Predictions of a model fitted to DFT for real and hypothetical materials:

Within ML-r²SCAN, orthorhombic MoTa2Si (#63) is found to have an RMS Fermi velocity of 3.98 ×10⁵ m/s.

monoclinic Rh24SnCu3Ti8 (#12) was studied in ML-r²SCAN, where its RMS Fermi velocity equals 2.68 ×10⁵ m/s.

tetragonal Ca4Ba5 (#139) was studied in ML-r²SCAN, where its RMS Fermi velocity equals 2.30 ×10⁵ m/s.

tetragonal AgPd5Sr2 (#139) was studied in ML-r²SCAN, where its RMS Fermi velocity equals 6.23 ×10⁵ m/s.